Machine-learning estimates, not calculations

Compound & System & Functional & Pair binding energy for a Fermi level at the conduction band's bottom [eV] \\
\hline
monoclinic HfO2 & 1NN complex of one W atom in place of a host Hf atom with one Nb atom in place of a host Hf atom & ML-HSE06 & -0.42 \\